Formula & Space group & Method & E-modulus [GPa] \\
\hline
Ga$_{2}$P & #194 & ML-r²SCAN+rVV10 & 96 \\